Estimates, from a fitted model

For each compound: ML-estimated elastic constant C11 [GPa]; ML-estimated formation enthalpy per atom [eV atom⁻¹]
Yb3As2PO12: 250 -2.84
Pd₀.₃₅V₀.₆₅: 270 -0.15
La1.8Co0.2C2.949: 150 -0.32
Fe0.9053Mn0.0377O: 240 -1.48
GaCu₃: 150 -0.13
K0.9Li0.1HSO4: 43 -1.74
Rb₂PtBr₆: 20 -1.19
CdClF: 100 -1.89
V₀.₈₂Cr₀.₁₈: 250 -0.03
Ba₃SnSb₂O₉: 220 -2.43
Ba₃Ga₂Ge₃O₁₂: 130 -2.55
Cu₁.₇Ga₀.₃O₃: 290 -0.79
YbTl3 [Pm-3m]: 61 -0.31
V₀.₇Cr₀.₃: 290 -0.03
Cd2Sn: 67 -0.01
Hf0.96Si0.04O2 [P42/nmc]: 400 -3.84
ZrCO₄: 330 -2.69
FeRh₃F₁₁: 100 -1.86
Pt₀.₉Au₀.₁: 350 0.02
BaGd₂MgTe₅: 68 -1.58
Nd7TiNi17B14: 270 -0.50
Ta3Co [Pm-3m]: 390 -0.12
LuPt₁₃: 340 -0.19
TaNbPd: 290 -0.23
Ir₂₃N₆: 607 0.26
CeZnIn₅: 100 -0.36
SiRh₃: 350 -0.55
Sr₀.₉₉Ca₀.₀₁O₂: 170 -2.21
Nd₅Ga₃: 90 -0.56
ZrTa: 160 -0.04
CuHF: 67 -1.03
Sn₀.₇Ge₀.₃: 80 0.02